These calculated values have been blurred a little, so none is exact.

Here the energy of the highest saddle point for an impurity jump for vacancy-assisted diffusion of substitutional C on O sites in magnesia (-2 charge state) is given by approximate r2SCAN as 4.33 eV.
Question: For In<sub>0.5</sub>Al<sub>0.5</sub>As on (001) In<sub>0.5</sub>Ga<sub>0.5</sub>As with P substitution for As at the interface (incorporated dose: 0.72x10^14 at/cm2), what is the change in band lineup (In<sub>0.5</sub>Al<sub>0.5</sub>As minus In<sub>0.5</sub>Ga<sub>0.5</sub>As) in approximate r2SCAN? Answer: 0.00 eV.
Q: What is the approximate HSE06 complex binding energy (isolated defects minus complex) for neutral pair from neutral constituents for Ga on a lattice site neighboring an interstitial Cr atom in elemental silicon? A: 1.1 eV.
The approximate HSE06 functional places the complex binding energy (isolated defects minus complex) for neutral pair from neutral constituents for a Ge vacancy neighboring an interstitial O atom in germanium at 0.9 eV.
Question: For interstitial W (W<sub>i</sub>) diffusion in hafnium zirconate (Pc, ordered ferroelectric, +6 charge state) (remark: r2SCAN's barrier changed by -1.08 eV from the smaller supercell to the larger, so it may not be converged in the cell's size; In r2SCAN a form with the displaced host atom further from the guest, or the host further rearranged, lies up to 0.8 eV below the lowest compact form; The r2SCAN search in 96 sites also met a path whose top is at only about 2.0 eV), what is the migration barrier height along [0 0 1] in approximate HSE06? Answer: about 2.8 eV.
Using approximate r2SCAN, we find that the segregation energy at the most favorable site for Tl solute in hcp Co at 400 K is about -0.62 eV.
For Ir in the Pt matrix (T = 450 K), we find the approximate r2SCAN Gibbs free energy of grain boundary segregation to be about -0.2 eV.
